# Neural-network predictions (not simulated directly)

| formula | symmetry | functional | electronic contribution to the dielectric constant |
|---|---|---|---|
| Dy3WO6(BO3) | P2/c | ML-DFT (r2SCAN) | 4.1 |